* monoclinic Sr3SnSi2O9 (P21/c, monoclinic): ML-DFT (r2SCAN) ε∞ 3.01
* rhombohedral Na2Hg(GeO3)2 (R-3, rhombohedral), Vac_O^{0} center, O-rich conditions: ML-hybrid DFT (HSE06) defect formation enthalpy ΔHf 3.00 eV
* tetragonal HgZnO2 (I-42d, tetragonal): ML-DFT-PBEsol predicted VBM–CBM gap 0.00 eV
* rhombohedral Li4SrP2 (R-3m, rhombohedral), La_Sr center: ML-r²SCAN with HSE06 band edges (remark: further charges may be stable) (1+/0) CTL above the VBM 1.62 eV
* NiO12 (R-3m): ML-DFT (r2SCAN) formation energy per atom -0.17 eV per atom
* rhombohedral MnSc2HfS6 (0001) surface (R3, rhombohedral), from the bulk band edges: ML-hybrid DFT (HSE06) valence band maximum below the vacuum level 6.53 eV
* Mg2Cu deposited on aluminum nitride (000-1): ML-r²SCAN with HSE06 band edges (remark: this method failed a lab check) Ec − EF at the interface 2.01 eV
* monoclinic C6H4CuN2O10 (C2/c, monoclinic): ML-r²SCAN+U effective hole mass 10.9 m₀
* monoclinic CsPuSnCl6 (C2, monoclinic), Vac_Pu center: ML-hybrid DFT (HSE06) (remark: further charges may be stable) acceptor ionization energy (0/1-) 1.08 eV
* a-SiAlON (35.5 at.% Si, 5.8 at.% Al, 17 at.% O and 41.7 at.% N): ML-r²SCAN+rVV10 (remark: a learned potential made the glass) density ρ 2.93 g/cm³
* dicalcium nitride deposited on SiGe(110): ML-r²SCAN with HSE06 band edges (remark: this method failed a lab check) Ec − EF at the interface 0.75 eV
* orthorhombic SrBa2O3 (Cmc21, orthorhombic): ML-PBE0 formation energy per atom -2.56 eV per atom
* hexagonal YNi6Si4 (10-10) surface (P-6m2, hexagonal): ML-DFT (r2SCAN) r²SCAN ΔE_ads(S) -2.61 eV
* tetragonal Cu2TiSi (102) surface (I4/mmm, tetragonal): ML-DFT (r2SCAN) electron work function 4.28 eV
* amorphous SiO2/HfO2 with an oxide layer of 50% Be and 50% W: ML-DFT (r2SCAN) (remark: a learned potential made the glass; this method failed a lab check; the HfO2 is largely crystalline) threshold voltage shift 0.010 V
* trigonal Ac4HfCuO9 (P3m1, trigonal): ML-r²SCANh static dielectric constant 22.8